Estimates, from a fitted model

# ML-estimated lattice constant [Å]; ML-estimated ΔH_f [eV/atom]
KReS₄ (I4₁/a, no. 88) = 7.6 -0.66
InCuP₂O₆ (P-31c, no. 163) = 7.4 -2.0
MnNb₈Fe₃O₁₆ (Fd-3m, no. 227) = 8.8 -2.4
Ba₃YRhO₆ (R-3c, no. 167) = 10.1 -2.8
Cr₁.₂₂Pt₁.₇₈ (Fd-3m, no. 227) = 4.66 -0.25
CsAuF₄ (I4/mcm, no. 140) = 7.0 -1.9
Sr3Al7Zn2 (R-3m) = 5.56 -0.30
Y₂VO₂ (I4/mmm, no. 139) = 3.93 -2.5
Co2Cr0.59Ti0.41Al (Pm-3m) = 5.19 -0.38
Cu1.4Al0.6Se1.9 (I-42d) = 5.43 -0.56
VFe2Ge (Fm-3m) = 5.61 -0.25
Sr₄OF₆ (P6₃mc, no. 186) = 7.8 -4.0
GeMg₃ (P6₃/mmc, no. 194) = 5.91 -0.21
MnCrFeNiRh (Fm-3m, no. 225) = 3.67 -0.17
La₁.₄Ba₀.₆NiO₄ (I4/mmm, no. 139) = 4.18 -2.8
KPrFeC₆N₆ (P-31c, no. 163) = 8.5 -0.23
KBC2N2 (R-3) = 8.8 -0.33
N₀.₁₅Ir₀.₈₅Sb₃ (Im-3, no. 204) = 9.1 -0.30
Rb₂KMnF₆ (Fm-3m, no. 225) = 8.1 -3.0
SmAlAu₄ (F-43m, no. 216) = 7.6 -0.59
MoCoSn (F-43m) = 5.92 -0.03
Mn₁.₁Co₁.₉TeO₆ (R-3, no. 148) = 7.0 -1.5
Ba2CoFeO5 (Pm-3m) = 4.70 -2.2
BaLiInF₆ (P-31c, no. 163) = 5.91 -3.3
Cs₆SI₄ (P4/mnc, no. 128) = 10.1 -1.6
Na₃FSe (Pm-3m, no. 221) = 4.43 -1.9
Rb₂TeBr₂.₃Cl₃.₇ (Fm-3m, no. 225) = 10.2 -1.3
HOTm (F-43m) = 5.20 -2.5
Sr₀.₄₇Ba₀.₅₃TiO₃ (I4/mcm, no. 140) = 4.71 -3.5
BaNaF₆ (R-3m, no. 166) = 6.7 -2.2
Ba₂CoWS₆ (I4/m, no. 87) = 9.4 -1.4
Cd₂Ge (P6/mmm, no. 191) = 6.9 0.01